Estimates, from a fitted model

For each compound: ML-estimated formation enthalpy [eV/at.]; ML-estimated average atomic volume [Å³]
cesium sodium plutonium fluoride (Cs₂NaPuF₆): -3.49 19.2
AmSe2: -1.67 24
NpInGe₂B₂: -0.31 16.0
neptunium sulfide (Np₂S₅): -1.55 21
actinium sulfide (Ac₂S₃): -2.52 27
plutonium hydride (PuH₂): -0.61 12.6
barium uranium oxide (BaU₃O₁₀): -3.29 15.7
U₂Be₄Ge₃H₄O₁₈: -2.39 11.4
rubidium lithium plutonium chloride (Rb₂LiPuCl₆): -2.34 29
uranium potassium sulfide (UK₂S₄): -1.56 28
O₁₂Sc₂U₃: -3.46 14.5
thorium titanium oxide (ThTiO₄): -3.74 13.2
protactinium fluoride (PaF₅): -3.88 15.4
U1.1Ti1.9O6: -3.46 12.4
intermetallic ThAg₃: -0.16 21
cerium plutonium sulfide (CePu₂S₆): -1.90 21
intermetallic ThAl₁₃: -0.14 18.3
actinium fluoride (AcF₃): -4.44 15.3
thorium yttrium carbide (Th₀.₉₂Y₀.₀₈C₀.₉₉): -0.60 19.7
Na₁₂Y₂Hf₂U₃O₂₂: -2.90 13.6
UCuO4: -2.48 13.0
dysprosium plutonium niobium oxide (Dy₃PuNbO₉): -3.64 13.3
UP₂O₆: -2.85 14.9
O₄SnU: -2.88 13.2